Surrogate-model predictions (not first-principles results).

With ML-r²SCAN with HSE06 band edges, we obtain for C on O's site in Na3LiNb4O12 in R-3 (in the growth that favours it most) (remark: further charges may be stable) a defect formation enthalpy with the Fermi energy at midgap of 2.7 eV.